# Estimates from a network trained on simulations for known or invented materials (not calculations)

## Nb5Ru6Hf (Cmmm)
ML-r2SCAN meta-GGA results
plasma energy ħω_p: 3.9 eV

## SrSi7N10 (Pc), point defect v(N)
ML-HSE06 hybrid DFT results
remark: further charges may be stable
(+/0) defect level above the top of the valence band: 3.1 eV

## amorphous Lu0.68Si0.32O1.66
ML-r2SCAN with HSE06's shift results
remark: a learned potential made the glass; this method failed a lab check
predicted E_Tauc: 5.7 eV

## Li2BeLa (P-3m1)
ML-r2SCAN meta-GGA results
formation enthalpy: 0.1 eV per atom

## GeO2 (P3_221), point defect O(i)
ML-PBE0 results
remark: further charges may be stable
(+/0) defect level above the top of the valence band: 2.1 eV

## ZrInCuS3 (Pnma), (101) surface
ML-r2SCAN meta-GGA results
surface energy per unit area: 0.3 J/m2

## film of Sn(100) on MgCO3(10−14)
ML-r2SCAN+rVV10 results
remark: this method failed a lab check
W_sep: 0.3 J/m2

## amorphous Y0.56Si0.29Sr0.15OxNy (N/(N+O) = 0.34)
ML-HSE06 hybrid DFT results
remark: a learned potential made the glass
predicted bandgap energy with band tails included: 3.7 eV

## NiSc2Y2CaSr2 (P-1)
ML-r2SCAN+rVV10 results
plasma energy ħω_p: 1.5 eV

## Hf2Ni on a ZnO(000-1) substrate
ML-r2SCAN with HSE06 band edges results
remark: this method failed a lab check
n-type Schottky barrier: -0.2 eV

## amorphous SiO2/HfO2 with an oxide layer of 75% Sr and 25% Ra
ML-r2SCAN meta-GGA results
remark: a learned potential made the glass; this method failed a lab check; the HfO2 is largely crystalline
V_th shift: -1.19 V

## amorphous As4Se49Te47
ML-r2SCAN with HSE06's shift results
remark: a learned potential made the glass; this method failed a lab check
predicted E_Tauc: 0.7 eV

## Hf2Pd3 (C2/c)
ML-GGA-PBEsol results
formation enthalpy: -0.7 eV per atom

## NbGe7 (P4/mmm), (211) surface
ML-r2SCAN+rVV10 results
electron work function: 4.5 eV

## fcc Al, dilute Cr impurity
ML-r2SCAN meta-GGA results
solution energy E_sol (elemental solute reference): -0.4 eV

## Si0.21875Ge0.78125/InP heterojunction, coherently strained to (001)-oriented InP
ML-HSE06+SOC results
remark: this method failed a lab check
conduction-band offset (second layer minus the first layer): 0.1 eV